crystal  symmetry  functional  electron work function [eV]
Ta12Ti5Ge9N10(110) surface  Immm, No. 71  ML-GGA-PBEsol  3.96